Estimates for ideal, clean interfaces

formula & functional & remark & interface separation energy [J/m^2] \\
\hline
Ta$_2$B (001) with a Nb (100) overlayer & ML-estimated r2SCAN+rVV10 & - & 4.66 \\
Cu$_2$ZnSiTe$_4$ (103) with a cubic CdSe (110) overlayer & ML-estimated r2SCAN+rVV10 & - & 0.5 \\
Cmce BaSiN2(010) on Pnma K2SO4(001) & ML-estimated r2SCAN+rVV10 & - & 0.79 \\
TaB$_2$ (10$\bar{1}$1) with a TiAl (110) overlayer & ML-estimated r2SCAN+rVV10 & - & 3.44 \\
P4/mmm TiAl(001) on R-3m KHoS2(10-14) & ML-estimated r2SCAN+rVV10 & this method failed a lab check: work of separation & 1.81 \\
P6/mmm NdGa2(10-12) on P63/mmc GaS(0001) & ML-estimated r2SCAN+rVV10 & this method failed a lab check: work of separation & 0.77 \\
Ca$_4$Sb$_2$O (001) with an InSb (100) overlayer & ML-estimated r2SCAN+rVV10 & - & 0.7 \\
SrHfO$_3$ (001) with a Li$_2$Se (110) overlayer & ML-estimated r2SCAN+rVV10 & - & 1.35 \\